Machine-learning estimates, not calculations

At the ML-r²SCAN+rVV10 level, HfSi$_{2}$ (010) [Cmcm] grown on BaSiN$_{2}$ (010) [Cmce] (remark: this method failed a lab check: work of separation) shows a W$_{sep}$ of 0.62 J/m^2.

At the ML-r²SCAN+rVV10 level, CrB$_{4}$ (101) [Pnnm] grown on RbF (100) [Fm$\bar{3}$m] (remark: this method failed a lab check: work of separation) shows a W$_{sep}$ of 0.44 J/m^2.

According to ML-r²SCAN+rVV10, VB$_{2}$ (10$\bar{1}$1) [P6/mmm] grown on VB (001) [Cmcm] has a W$_{sep}$ of 7.03 J/m^2.

At the ML-r²SCAN+rVV10 level, the Mo$_{5}$Si$_{3}$ (101) (W5Si3 type)/Al (001) interface (remark: this method has passed no lab check, and failed one on pairs that react) shows a W$_{sep}$ of 3.34 J/m^2.

At the ML-r²SCAN+rVV10 level, Fm-3m Pd(100) on I41md NbAs(101) shows a W$_{sep}$ of 3.73 J/m^2.

According to ML-r²SCAN+rVV10, Pm-3n Mo3Ge(100) on Pnma GeS(100) (remark: this method failed a lab check: work of separation) has a W$_{sep}$ of 2.25 J/m^2.

At the ML-r²SCAN+rVV10 level, I41/amd Sn(101) on I4/mmm Ba4As2O(001) (remark: this method failed a lab check: work of separation) shows a W$_{sep}$ of 1.05 J/m^2.

According to ML-r²SCAN+rVV10, Zr$_{2}$Ni (110) [I4/mcm] grown on TaBO$_{4}$ (110) [I4$_{1}$/amd] (remark: this method failed a lab check: work of separation) has a W$_{sep}$ of 3.2 J/m^2.

At the ML-r²SCAN+rVV10 level, Cmc21 WP2(010) on I41/amd ScVO4(110) (remark: this method failed a lab check: work of separation) shows a W$_{sep}$ of 0.6 J/m^2.

At the ML-r²SCAN+rVV10 level, Cu (110) [Fm$\bar{3}$m] grown on TiIr$_{3}$ (100) [Pm$\bar{3}$m] shows a W$_{sep}$ of 3.94 J/m^2.

At the ML-r²SCAN+rVV10 level, NbN (10$\bar{1}$0) [P$\bar{6}$m2] grown on BiInO$_{3}$ (110) [Pna2$_{1}$] (remark: this method failed a lab check: work of separation) shows a W$_{sep}$ of 1.12 J/m^2.

According to ML-r²SCAN+rVV10, LaH$_{2}$ (111) [Fm$\bar{3}$m] grown on Ti$_{6}$O (10$\bar{1}$0) [P$\bar{3}$1c] has a W$_{sep}$ of 2.2 J/m^2.

At the ML-r²SCAN+rVV10 level, Hf (0001) [P6$_{3}$/mmc] grown on Ir$_{2}$Si (010) [Pnma] shows a W$_{sep}$ of 5.51 J/m^2.

According to ML-r²SCAN+rVV10, the LaAlO$_{3}$ (10$\bar{1}$0) (rhombohedral perovskite type)/Ag (001) interface (remark: this method failed a lab check: a work of adhesion's change between two substrates) has a W$_{sep}$ of 0.75 J/m^2.

At the ML-r²SCAN+rVV10 level, F-43m NiMnSb(110) on I4/mmm HfH2(101) shows a W$_{sep}$ of 2.12 J/m^2.

According to ML-r²SCAN+rVV10, P-6m2 WN(10-10) on Pbcn AlTaO4(010) (remark: this method failed a lab check: work of separation) has a W$_{sep}$ of 0.99 J/m^2.